Estimates, from a fitted model

# ML-estimated fundamental band gap [eV]; ML-estimated modulus of rigidity [GPa]
PbAlO₂Cl, 4.0 27.6
Ca₂ZnMoBi₄O₁₂, 2.9 31.3
intermetallic Tb₀.₆₇Ca₃.₃₃Bi₃, 0.27 24.5
Cs₂Hg₃Se₃.₉₄S₀.₀₆, 2.1 10.1
Tl₄GeTe₃, 0.35 13.2
barium zirconium selenide, 1.1 27.0
NbZn2BiO6, 2.8 44.2
Li7Ta3O11, 4.6 64